These calculated values have been blurred a little, so none is exact

zinc-blende GaAs (F-43m), N on As's site next to O on As's site; approximate hybrid DFT (HSE06) (remark: the host may rearrange around N_As–O_As(-1)); (+1/-1) level relative to the valence band maximum: 0.73 eV